Surrogate-model predictions

At the ML-estimated r²SCAN+rVV10 level, a film of tetragonal TaAs(001) on cubic Cu(111) shows a separation work of 4.08 J/m2.
At the ML-estimated r²SCAN+rVV10 level, a film of hexagonal NiSb(10-10) on hexagonal CoSn(20-21) shows a separation work of 1.56 J/m2.